Surrogate-model predictions

Task: estimate the estimated HSE06 result for a nearest-neighbor pair of a Cr interstitial and Ga in place of one Ti atom in rutile TiO2.
Answer: Fermi-level-dependent binding energy at the host's own trapped hole's level 0.45 eV

Q: What does surrogate HSE06 give for substitutional P on the Si site and a vacancy on the C sublattice on neighbouring sites in zinc-blende SiC?
A: The reaction energy gain for P_Si(+1) + v_C(0) + e⁻ → P_Si–v_C(0) is 1.38 eV.

Task: estimate the estimated r2SCAN result for Cd_Al–V_Al pair [-4] in Al2O3 in R-3c (corundum).
Answer: migration energy 2.48 eV

Task: estimate the ML-predicted HSE06 result for a complex of a Sc atom occupying a Ga site and interstitial Cl in wurtzite GaN.
Answer: fixed-charge binding energy for Sc_Ga(0) + Cl_i(0) → Sc_Ga–Cl_i(0) 0.56 eV

Q: What does estimated r2SCAN give for Cr(i) in the 0 charge state in GaAs in F-43m (zinc-blende)?
A: The migration enthalpy is 0.5 eV.

Q: What does ML-predicted HSE06 give for substitutional Si on the Hf sublattice beside Sc substituting for Hf in polar orthorhombic HfO2 in Pca21?
A: The E_B (neutral) is 0.62 eV.

Q: What does estimated HSE06 give for a complex of substitutional Mo on the In sublattice and O on the P site in zinc-blende InP (remark: shallow levels aren't counted)?
A: The transition level below conduction band (+2/+1) is 0.67 eV.

Task: estimate the surrogate r2SCAN result for diffusing Y interstitials carrying total charge +3 in β-Ga2O3.
Answer: migration enthalpy 1.13 eV

Q: What does estimated r2SCAN give for interstitial Br atoms carrying total charge -1 in GeO2 (rutile)?
A: The rate-limiting migration barrier is 0.52 eV.

Task: estimate the ML-HSE06 result for a P atom occupying a Mg site paired with Ti substituting for Mg in rock-salt MgO.
Answer: energy lowering upon pairing, P_Mg(-1) + Ti_Mg(0) → P_Mg–Ti_Mg(-1) 1.19 eV

Q: What does ML-predicted HSE06 give for Ga on Si's site next to Te on O's site in α-quartz SiO2 in P3221 (remark: shallow levels aren't counted)?
A: The depth of the +3/+1 level below the CBM is 6.77 eV.

Task: estimate the ML-predicted HSE06 result for substitutional Sc on the Si site and Ga substituting for Si on neighbouring sites in β-Si3N4.
Answer: energy gain upon Ga_Si(0) + Sc_Si(0) → Ga_Si–Sc_Si(0) 0.37 eV

Task: estimate the surrogate HSE06 result for B on La's site next to In on La's site in hexagonal La2O3 (remark: shallow levels aren't counted).
Answer: +1/0 thermodynamic level below the CBM 4.53 eV

Task: estimate the ML-HSE06 result for a Ni_i interstitial beside substitutional Pt on the Si sublattice in silicon.
Answer: binding energy (positive if they attract) (Pt_Si(-1) + Ni_i(0) → Pt_Si–Ni_i(-1)) 0.55 eV

Q: What does ML-predicted HSE06 give for C on Be's site next to P on Be's site in bromellite (BeO)?
A: The binding energy of the neutral pair is 1.93 eV.

Task: estimate the estimated HSE06 result for an extra Co atom between lattice sites next to substitutional La on the Sn site in rutile SnO2 (remark: shallow levels aren't counted).
Answer: +1/0 thermodynamic level (from VBM) 2.53 eV

Q: What does ML-HSE06 give for a nearest-neighbor pair of a N interstitial and Fe in place of one Zr atom in Hf0.5Zr0.5O2 in hafnia's polar orthorhombic form, with Hf and Zr in alternate (001) planes?
A: The fixed-charge binding energy (q = -5) is -0.11 eV.

Q: What does surrogate HSE06 give for an extra, interstitial C atom paired with an extra, interstitial Cr atom in diamond?
A: The binding energy of the neutral pair is 5.87 eV.

Q: What does ML-HSE06 give for P_i, q = -1 in SrTiO3 in I4/mcm (tetragonal)?
A: The migration barrier is 1.22 eV.

Q: What does ML-HSE06 give for the nearest-neighbour pair of one C atom in an interstitial position and N occupying one O site in wurtzite ZnO in P63mc?
A: The fixed-charge binding energy for N_O(-1) + C_i(+1) → N_O–C_i(0) is 1.49 eV.

Task: estimate the ML-estimated HSE06 result for Hf on Zn's site next to W on In's site in InGaZnO4 in P2/m (an ordered alloy).
Answer: binding energy (positive if they attract) (Hf_Zn(+2) + W_In(+1) + e⁻ → Hf_Zn–W_In(+2)) -0.29 eV

Task: estimate the estimated HSE06 result for the Al-on-Si substitution and Ag at a site normally held by Ge side by side in zinc-blende SiGe in F-43m (an ordered alloy) (remark: shallow levels aren't counted).
Answer: distance of the 0/-1 level below the conduction band 0.77 eV

Task: estimate the ML-estimated HSE06 result for the Mn interstitial directly beside one Be atom in place of a host Mo atom in bulk 2H-MoS2.
Answer: E_B (neutral) 3.85 eV

Task: estimate the ML-HSE06 result for Zn substituting for Al as a nearest neighbour of Sr substituting for Al in wurtzite AlN in P63mc.
Answer: neutral binding energy 0.69 eV